an ML model of a learned potential gives amorphous Y18Se26Si16Te40 a ρ of 4.48 g/cc.

ML-r2SCAN+rVV10 gives amorphous 49.6Bi2O3-27.4In2O3-23GeO2 (mol%) (remark: a learned potential made the glass) a tensile modulus of 57 GPa.

ML-r²SCAN predicts that Ca3La4Zn3Ga3Si2 (space group P1) has a shear modulus G of 30.2 GPa.

ML-RPBE predicts that a (111)-oriented surface of MnTa3 (space group No. 221) has an OH adsorption energy (RPBE) of -1.56 eV.

ML-r²SCAN gives a dilute Zn solute in Nb (space group Im-3m) a solution energy relative to the elemental solute of -0.06 eV.

ML-HSE06+SOC gives Ge0.96875Sn0.03125/Al0.5625Ga0.4375As on ZnSe(001) (remark: this method failed a lab check) a conduction band offset (Al0.5625Ga0.4375As relative to Ge0.96875Sn0.03125) of 0.30 eV.

ML-r²SCAN predicts that CFKO3Sr (space group No. 14) has a static k value of 7.0.

ML-HSE06 predicts that a missing O atom (VO) in Mo2O9SbY (space group No. 15) (remark: further charges may be stable) has an ε(+/0) − Ev of 3.55 eV.

ML-r²SCAN gives a (201)-oriented surface of IrPd4ScY4 (space group No. 127) a surface energy of 1.23 J m⁻².

ML-r²SCAN predicts that Rb3Mg2F7 (space group Cmc21) has a heat of formation of -3.43 eV/atom.

ML-r²SCAN predicts that Y2NaPb3 (space group Amm2) has a shear modulus G of 24.1 GPa.

ML-HSE06 gives N substituting for O (NO) in I3LuO9 (space group No. 14) (remark: further charges may be stable) an ε(0/-) − Ev of 2.12 eV.